These calculated values have been blurred a little, so none is exact

wurtzite GaN (P6$_3$mc), defect pair of a Ga-site vacancy and a C substitutional on Ga
functional: approximate HSE
(0/-) acceptor level above the valence band: 1.53 eV

monoclinic HfO$_2$ (P2$_1$/c), defect pair of a Mg substitutional on Hf and an Al substitutional on Hf
functional: approximate HSE
remark: the host may rearrange around Al_Hf–Mg_Hf(-1)
pairing energy (($\mathrm{Al_{Hf}}$-$\mathrm{Mg_{Hf}}$)$^{-}$ formed from $\mathrm{Al_{Hf}}^{-}$ + $\mathrm{Mg_{Hf}}^{0}$, energy cost of separating the pair): 1.08 eV

Ga2O3 (C2/m), Hf migration by the interstitial mechanism, β-phase, charge +4
functional: approximate r²SCAN
remark: In r2SCAN a form with the displaced host atom further from the guest, or the host further rearranged, lies up to 0.4 eV below the lowest compact form
migration barrier height along [0 0 1]: 1.08 eV

monoclinic O$_2$Zr, defect pair of a Ta substitutional on Zr and a Sc substitutional on Zr
functional: approximate HSE
pairing energy (($\mathrm{Sc_{Zr}}$-$\mathrm{Ta_{Zr}}$)$^{+}$ formed from $\mathrm{Sc_{Zr}}^{0}$ + $\mathrm{Ta_{Zr}}^{+}$, energy cost of separating the pair): -0.31 eV

zinc-blende InP (F-43m), Be on In's site next to Mg on In's site
functional: approximate HSE
pairing energy (neutral pair from neutral constituents, energy cost of separating the pair): 0.35 eV

rutile O$_2$Sn, defect pair of a Sb substitutional on Sn and a Ga substitutional on Sn
functional: approximate HSE
(2+/+) double donor level above the valence band: 0.66 eV

hexagonal La2O3 (P-3m1), C on La's site
functional: approximate HSE
remark: C_La can rearrange into a lower defect; the host may rearrange around C_La(+3)
(4+/3+) transition level above the valence band: 0.56 eV

cubic BN (F$\bar{4}$3m), defect pair of a Mg substitutional on B and a C substitutional on B
functional: approximate HSE
pairing energy (neutral pair from neutral constituents, energy cost of separating the pair): 5.97 eV